Estimated by a model fitted to DFT

ML-estimated HSE06 gives Mo on Hf's site next to interstitial Fe in monoclinic HfO2 (P21/c) an E_bind for Fermi level at the host's own trapped hole's level (positive if bound) of -1.65 eV.